crystal, space group, functional, result
HgZnS2, Pmn21, ML-r2SCAN meta-GGA, elastic stiffness constant C44 21.7 GPa
Co4Fe2O21Sn2Ti4, #1, ML-r2SCAN+U, FM stabilisation energy against the most favourable competing order -60 meV per magnetic atom
As2K3LaO6, #164, ML-r2SCAN shifted to the HSE06 gap, n_o(589 nm) 1.82
Ni2Sc2Si, #71, ML-r2SCAN meta-GGA, elastic stiffness constant C12 108 GPa